We used a machine-learned model to estimate what the named method would give for every value below; these are not calculations or measurements. Some random noise has been added.

Next is Bi on O's site next to C on O's site in hexagonal La2O3 (P-3m1), where surrogate HSE puts the E_bind for neutral pair from neutral constituents (positive = bound) at 1.36 eV.
Note that the surrogate HSE association energy (neutral pair from neutral constituents, isolated defects minus complex) for a vacancy of N next to interstitial Au in h-BN (P63/mmc) is 5.4 eV.
With surrogate HSE, the binding energy of the complex for neutral defects (positive if bound) for a Mg–Pt defect pair (Mg_Zn–Pt_i) in B4 OZn is 0.80 eV.
For the binding energy Eb (positive means attraction) for neutral pair from neutral constituents for Zn on B's site next to interstitial Co in h-BN (P63/mmc), the surrogate HSE value is 5.5 eV.
The surrogate HSE data give the binding energy E_b (positive means attraction) for neutral pair from neutral constituents for platinum replacing silicon complexed with a vacancy on the silicon sublattice (Pt_Si–V_Si) in 3C-SiC as about 1.3 eV.
Here the binding energy for an adsorbed zirconium atom with the nitrogen-on-S substitution as its nearest neighbour in 1L-WS$_{2}$ (remark: all defects neutral) is given by surrogate HSE as 3.54 eV.
Evaluating the pairing energy (neutral pair from neutral constituents, positive means attraction) for B on Ga's site next to interstitial Li in zinc-blende GaAs (F-43m) with surrogate HSE gives about 0.4 eV.
In surrogate HSE, the binding energy E<sub>b</sub> (positive means attraction) for neutral defects associated with As on O's site next to interstitial H in theta-Al2O3 (C2/m) is 3.1 eV.
Surrogate HSE | S replacing O complexed with Pd replacing Sn in cassiterite (tin dioxide) | binding energy (positive if they attract) (between neutral defects) | 1.53 eV
Within surrogate HSE, the binding energy (positive if they attract) (between neutral defects) for a pair made of Nb on the Ga site and a Ga vacancy defect in zinc-blende GaAs comes to 1.69 eV.
System: interstitial C adjacent to Bi substituting for Ce in ceria (CeO2) (Fm-3m); functional: surrogate HSE; binding energy (positive if they attract) (between neutral defects): 2.9 eV.
The table lists the surrogate HSE binding energy (positive if they attract) (between neutral defects) for interstitial Pt paired with a Ge substitutional on In in zinc-blende indium phosphide as -0.05 eV.
The short answer is that the surrogate HSE binding energy (positive if they attract) (between neutral defects) for a Sb atom occupying an Al lattice site adjacent to an interstitial Mo atom in alpha-aluminum(III) oxide is 1.3 eV.
The predicted pair binding energy for neutral pair from neutral constituents (positive if bound) for a niobium interstitial defect paired with a vanadium interstitial defect in rutile GeO2, using surrogate HSE, is 0.3 eV.
Applied to the Sb_{O}–As_{O} complex in alpha-Al2O3, surrogate HSE gives the association energy for neutral defects (energy released on pairing) as 2.15 eV.
In surrogate HSE, the E$_b$ (neutral pair from neutral constituents, positive if bound) associated with H at the N position complexed with a Sc interstitial defect in beta-Si$_3$N$_4$ is 1.7 eV.
At the surrogate HSE level, the pairing energy for neutral defects (positive if bound) for interstitial Au next to interstitial C in ZnTe (F-43m) is about 1.2 eV.
